Calculated results with some random noise added

Within approximate HSE06, a vacancy on the Ga sublattice as a nearest neighbour of Si substituting for In in CuAu-I ordered InGaAs2 (P-4m2) (an ordered alloy) (remark: Si_In–v_Ga(0) may not be converged; Si_In–v_Ga can rearrange into a lower defect; v_Ga can rearrange into a lower defect) is found to have a binding energy (positive if they attract) (Fermi level at the valence band's top) of 0.3 eV. Within approximate HSE06, F on O's site next to a vacancy of O in wurtzite ZnO is found to have a binding energy (attraction positive) for F_O(+1) + v_O(0) → F_O–v_O(+1) of 0.22 eV. Within approximate HSE06, Si on the In sublattice next to an interstitial H atom in bixbyite In2O3 is found to have a binding energy of the +2 complex of 0.06 eV. B on Ga's site next to Li on Ga's site in wurtzite GaN (P63mc) was studied in approximate HSE06, where its binding energy (positive if they attract) (B_Ga(0) + Li_Ga(0) → B_Ga–Li_Ga(0)) equals 0.49 eV. Within approximate HSE06, a single Sn atom replacing C in the first coordination shell of Ge at a site normally held by C in C (Fd-3m) (remark: Ge_C–Sn_C(0) may not be converged) is found to have a binding energy with the Fermi level at mid-gap of -3.4 eV. Within approximate HSE06, a vacancy on the C sublattice directly beside one F atom in place of a host C atom in 4H-SiC is found to have a binding energy when E_F lies at mid-gap of 1.1 eV. A single C atom replacing Si in the first coordination shell of As on the Si sublattice in silicon was studied in approximate HSE06, where its complex binding energy for total charge -1 equals -0.02 eV. A nearest-neighbor pair of substitutional Zr on the Hf sublattice and Y at a Hf site in polar orthorhombic HfO2 (Pca21) was studied in approximate HSE06, where its binding energy for Y_Hf(-1) + Zr_Hf(0) → Y_Hf–Zr_Hf(-1) equals -0.45 eV. Within approximate HSE06, the Mg_Ti-V_O pair in anatase TiO2 (I41/amd) (remark: Mg_Ti–v_O(+2) is lower with its parts further apart; the host may rearrange around Mg_Ti–v_O(+2)) is found to have a binding energy (attraction positive) for Mg_Ti(0) + v_O(+2) → Mg_Ti–v_O(+2) of -0.12 eV. A nearest-neighbor pair of a H atom at an interstitial site and a H interstitial in bulk hexagonal BN was studied in approximate HSE06, where its binding energy at E_F = the conduction band's bottom equals -0.51 eV. Within approximate HSE06, C on the Ge sublattice in the first coordination shell of the Ge monovacancy in diamond-cubic Ge (Fd-3m) is found to have a binding energy of the 0 complex of -0.18 eV. Within approximate HSE06, the F_O-Y_La complex in hexagonal La2O3 (remark: a level of F_O(0) may be missing) is found to have a E_B (neutral) of 0.02 eV. B on the Si site paired with P on the Si site in HfSiO4 (I41/amd) was studied in approximate HSE06, where its binding energy, neutral complex from neutral partners equals 5.61 eV. A F_i interstitial beside hafnium at a silicon site in α-quartz SiO2 was studied in approximate HSE06 (remark: the host may rearrange around Hf_Si–F_i(0); Hf_Si–F_i can rearrange into a lower defect; F_i can rearrange into a lower defect), where its binding energy (positive if they attract) (Hf_Si(0) + F_i(0) → Hf_Si–F_i(0)) equals 0.73 eV. A complex of substitutional Mg on the Ti sublattice and an O vacancy in tetragonal SrTiO3 (I4/mcm) was studied in approximate HSE06 (remark: sensitive to the host's soft mode; the perfect host can distort, which the reference lacks; the host may rearrange around Mg_Ti–v_O(+2); the host may rearrange around Mg_Ti(0)), where its charge-conserving binding energy for Mg_Ti(0) + v_O(+2) → Mg_Ti–v_O(+2) equals 0.34 eV. A nearest-neighbor pair of a Si_Ga substitution and N replacing a P atom in zinc-blende GaP was studied in approximate HSE06, where its binding energy (positive if they attract) (N_P(0) + Si_Ga(+1) + e⁻ → N_P–Si_Ga(0)) equals 0.26 eV.